{"compound": "Co8Ge2As", "space_group": "C2/m", "method": "ML-DFT (r2SCAN)", "plasma frequency [eV]": 3.6}
{"compound": "Fe14GaSi", "space_group": "P4/mmm", "method": "ML-DFT (r2SCAN)", "plasma frequency [eV]": 4.6}
{"compound": "Mg5VPt2", "space_group": "P-4m2", "method": "ML-DFT (r2SCAN)", "plasma frequency [eV]": 2.9}
{"compound": "Y8As3SAu4", "space_group": "R-3m", "method": "ML-r2SCAN+rVV10", "plasma frequency [eV]": 2.5}
{"compound": "ScAu4Zn6", "space_group": "P-6m2", "method": "ML-DFT (r2SCAN)", "plasma frequency [eV]": 5.4}
{"compound": "Ba3Cu7Si3Ni2Sn", "space_group": "P3m1", "method": "ML-DFT (r2SCAN)", "plasma frequency [eV]": 4.0}
{"compound": "Ca11BiPd3", "space_group": "P212121", "method": "ML-DFT (r2SCAN)", "plasma frequency [eV]": 1.7}
{"compound": "VCrRuAl", "space_group": "F-43m", "method": "ML-DFT (r2SCAN)", "plasma frequency [eV]": 3.2}
{"compound": "Ca2Mn3Al11Au10", "space_group": "P-6m2", "method": "ML-DFT (r2SCAN)", "plasma frequency [eV]": 3.5}
{"compound": "Y4GaSbN", "space_group": "Cmcm", "method": "ML-DFT (r2SCAN)", "plasma frequency [eV]": 2.2}
{"compound": "La2Al3Ge", "space_group": "Fmmm", "method": "ML-DFT (r2SCAN)", "plasma frequency [eV]": 3.1}
{"compound": "Ti4WIr3", "space_group": "P-3m1", "method": "ML-DFT (r2SCAN)", "plasma frequency [eV]": 3.6}
{"compound": "In6Hf7", "space_group": "R-3m", "method": "ML-DFT (r2SCAN)", "plasma frequency [eV]": 2.7}
{"compound": "La3YGa", "space_group": "Cmcm", "method": "ML-DFT (r2SCAN)", "plasma frequency [eV]": 2.7}
{"compound": "Cr2SiOSe4", "space_group": "P3m1", "method": "ML-r2SCAN+rVV10, from the Fermi surface", "mean intraband plasma frequency [eV]": 1.3}
{"compound": "Fr4Au3", "space_group": "I-43d", "method": "ML-DFT (r2SCAN)", "plasma frequency [eV]": 1.7}
{"compound": "Cu6Ni5Ge", "space_group": "Immm", "method": "ML-DFT (r2SCAN)", "plasma frequency [eV]": 4.9}
{"compound": "Sr4Sn7Pt20Au21", "space_group": "P3", "method": "ML-DFT (r2SCAN)", "plasma frequency [eV]": 2.8}
{"compound": "LaSc2Al4Ag7Pd4", "space_group": "R-3m", "method": "ML-DFT (r2SCAN)", "plasma frequency [eV]": 4.0}
{"compound": "Ca2MnPt4Sn3", "space_group": "P-6", "method": "ML-DFT (r2SCAN)", "plasma frequency [eV]": 3.2}
{"compound": "In2CoIr3Si4", "space_group": "P-4m2", "method": "ML-DFT (r2SCAN)", "plasma frequency [eV]": 3.9}
{"compound": "CeCoC2", "space_group": "P63/mmc", "method": "ML-DFT (r2SCAN)", "plasma frequency [eV]": 1.8}
{"compound": "MgPdZn6", "space_group": "C2/m", "method": "ML-DFT (r2SCAN)", "plasma frequency [eV]": 6.9}
{"compound": "Nb4CuSe5", "space_group": "C2/m", "method": "ML-DFT (r2SCAN)", "plasma frequency [eV]": 2.2}
{"compound": "Sr6MgSe5", "space_group": "Immm", "method": "ML-DFT (r2SCAN)", "plasma frequency [eV]": 1.6}
{"compound": "YZr4BiBAs", "space_group": "P-6m2", "method": "ML-DFT (r2SCAN)", "plasma frequency [eV]": 2.7}
{"compound": "ScTiVSn", "space_group": "Pmmm", "method": "ML-DFT (r2SCAN)", "plasma frequency [eV]": 1.9}
{"compound": "Ba2CaMgIr8", "space_group": "Pmma", "method": "ML-DFT (r2SCAN)", "plasma frequency [eV]": 2.9}
{"compound": "PdMn2O4", "space_group": "C2/m", "method": "ML-DFT (r2SCAN)", "plasma frequency [eV]": 1.7}
{"compound": "LaMnIrC2", "space_group": "I-4m2", "method": "ML-DFT (r2SCAN)", "plasma frequency [eV]": 3.2}
{"compound": "SrLa3Ni2N4", "space_group": "Amm2", "method": "ML-DFT (r2SCAN)", "plasma frequency [eV]": 1.9}
{"compound": "Zr13Ti2NbC4N10", "space_group": "P-6m2", "method": "ML-DFT (r2SCAN)", "plasma frequency [eV]": 3.2}